Surrogate-model predictions for real and hypothetical materials:

Crystal, Space group, System, Method, Result
monoclinic Na3InO3, P21/c, at 300 kelvin, ML-r2SCAN+U, isotopically pure lattice thermal conductivity 2.07 W m⁻¹ K⁻¹
triclinic AlV2Se4, P-1, -, ML-r2SCAN+rVV10, E_f -0.98 eV/atom
rhombohedral HfCo3Ni3Ag3As7, R3m, -, ML-r2SCAN+rVV10, E_f -0.22 eV/atom
trigonal Ba12In17Te6Pd, P-3m1, -, ML-r2SCAN+rVV10, B_0 34.4 GPa